Estimates, from a fitted model

# ML-estimated Debye temperature [kelvin]; ML-estimated highest Γ-point phonon frequency [cm⁻¹]
TmCoSb, 274 231
BaZnF3, 305 423
MgTa3, 223 308
CaTiSi2O7 (P-1, no. 2), 633 1069
LiCo2Si2, 549 498
ZnGeO3 (Pbca, no. 61), 432 883
KPrGa4Se8 (Fddd, no. 70), 205 300
Sr2CuTe0.36W0.64O6, 383 838
ErFe6Al6, 495 418
Mn1.8Sn2.2, 281 213
Ba5Sr4Bi5, 152 129
LiSn2As2, 230 286
LaFePO0.97F0.03, 362 512
RuCr2C, 564 536
Zn0.47Mg0.53I2, 136 271
HoCu1.26Ga10.74, 298 266
Mn2.15Ir4GaB2, 317 589
P0.6Nb0.4, 535 443
Mg3Co2Se4, 272 312
NbAl0.53Cu1.47, 385 410
Fe3Ir, 354 275
K3NaSc2Cd6Pb4, 155 206
Ni5Sn, 364 275
K0.95Ni1.8414Pt0.0186Se2, 204 263
Sr3MgRuO6, 419 656
CuF, 233 282
BaMg2Pd9, 257 247
RbCaSb (P4/nmm, no. 129), 179 197
Eu7In3, 154 125
CuNi7, 447 300
CaCo2Si1.88Ge0.12, 480 405
RuTe0.0588Se1.9012, 396 294